Estimated by a model fitted to DFT

Q: What does ML-HSE06 give for Ta on Al's site next to interstitial Cr in θ-Al2O3?
A: The neutral-state association energy is 1.3 eV.

Task: estimate the ML-predicted HSE06 result for Hf substituting for Sc paired with substitutional N on the O sublattice in bixbyite Sc2O3.
Answer: neutral binding energy 3.7 eV

Task: estimate the surrogate HSE06 result for interstitial Cl directly beside the Mn_Ga substitutional defect in wurtzite GaN.
Answer: binding energy with the Fermi level at the valence band's top -0.05 eV

Q: What does estimated HSE06 give for Re occupying one Al site next to Te substituting for N in wurtzite AlN?
A: The complex binding energy, Re_Al(-1) + Te_N(+1) → Re_Al–Te_N(0) is 1.63 eV.

Task: estimate the ML-HSE06 result for interstitial Be next to interstitial Co in SiGe, ordered as zinc blende (the real alloy is random).
Answer: fixed-charge binding energy (q = 0) 0.47 eV

Task: estimate the surrogate HSE06 result for Y at a Mo site beside a Nb atom occupying a Mo site in bulk 2H-MoS2.
Answer: binding energy (positive if they attract) (Fermi level at the valence band's top) -0.08 eV

Q: What does estimated HSE06 give for the first-neighbour pair formed by a single Br atom replacing Se and substitutional Mg on the W site in 2H-WSe2?
A: The binding energy of the neutral pair is 2.15 eV.

Task: estimate the surrogate HSE06 result for a copper interstitial beside phosphorus at a germanium site in diamond-cubic Ge [Fd-3m].
Answer: complex binding energy with E_F at the valence band's top -0.31 eV